Machine-learning estimates, not calculations

HZO (HfZrO$_4$) in #7, F$_\text{O}$-Zn$_\text{Hf}$ associate, an ordered alloy by ML-predicted HSE (remark: shallow levels aren't counted) -> (3-/1-) transition level above the valence band 5.24 eV
4H-SiC in P63mc, Ge on Si's site next to Sb on C's site by ML-predicted HSE -> E$_b$ for Ge$_\text{Si}^{×}$ + Sb$_\text{C}^{•}$ -> (Ge$_\text{Si}$–Sb$_\text{C}$)$^{•}$ (energy released on pairing) -0.14 eV
alpha-alumina in #167, Y$_\text{Al}$-Cl$_\text{i}$ associate by ML-predicted HSE (remark: shallow levels aren't counted) -> (1+/2+) double donor level above the valence band 0.5 eV
baddeleyite (zirconia), Ga$_\text{Zr}$-O$_\text{i}$ associate by ML-HSE (remark: shallow levels aren't counted) -> (1+/2+) double donor level above the valence band 0.54 eV
ferroelectric orthorhombic hafnium oxide, Li$_\text{Hf}$-Sr$_\text{Hf}$ associate by ML-predicted HSE -> E$_b$ for Li$_\text{Hf}$′ + Sr$_\text{Hf}$′′ -> (Li$_\text{Hf}$–Sr$_\text{Hf}$)′′′ (energy released on pairing) 0.79 eV
wurtzite GaN in P63mc, Mn on Ga's site next to interstitial K by ML-predicted HSE (remark: shallow levels aren't counted) -> (1+/2+) double donor level below the conduction band 2.79 eV